ML-r2SCAN meta-GGA predicts that Ca6Co2Bi (Immm) has a ρ·λ of 59.0 ×10⁻¹⁶ Ω m².